Estimates, from a fitted model

Columns: ML-estimated static relative permittivity; ML-estimated fundamental gap [eV]; ML-estimated shear modulus [GPa]; ML-estimated highest Raman-active frequency [cm⁻¹]; ML-estimated elastic modulus E [GPa]
I41/a RbBMoWO8 = 9.0, 3.45, 18.5, 1284, 46.5
Tb2Ti2SnO9 = 30.1, 3.39, 81, 791, 215
P4_1 CeSiH3SO7 = 7.6, 3.85, 35.0, 2427, 92
Na1.9Ag0.1MoO4 = 6.5, 3.66, 23.5, 891, 61
BaCa3La2Sb2O12 = 18.7, 4.18, 65, 724, 163
Ti2GaO5 = 16.6, 0.74, 67, 758, 184
Ba3Nb2CuO9 = 35.0, 2.52, 68, 800, 176
Li2Zn3Si4O12 = 6.6, 6.13, 41.9, 1048, 106